# Properties predicted by machine learning (not simulated directly)

barium lutetium oxide (BaLu2O4) [Pnma], F_O center, in the growth regime where the defect forms most readily
functional: ML-r2SCAN with HSE06 band edges
remark: further charges may be stable
formation energy (charge +1, Fermi level at VBM): -3.3 eV

Sb2TeS2 [R3m], F_S center, in the growth regime where the defect forms most readily
functional: ML-r2SCAN+rVV10 with HSE06 band edges
remark: further charges may be stable
formation energy (charge +1, Fermi level at VBM): 0.0 eV

Sn7PoO16 [Immm], N on O's site, in the growth that favours it most
functional: ML-r2SCAN with HSE06 band edges
remark: further charges may be stable
formation energy (charge +1, Fermi level at VBM): 3.3 eV

HoAsO4 [I41/amd], interstitial H, in the growth that favours it most
functional: ML-r2SCAN with HSE06 band edges
remark: further charges may be stable
formation energy (charge +1, Fermi level at VBM): -2.2 eV